Estimates, from a fitted model

ML-estimated highest optical phonon frequency [cm⁻¹]
SbF5 750
YTlTe2 150
NdCaO3 620
MoSiAs 440
KWO2F 690
Rb2ReH6 1900
LaFeBi0.53Sm0.47PbO6 640
Er7Co2O2 320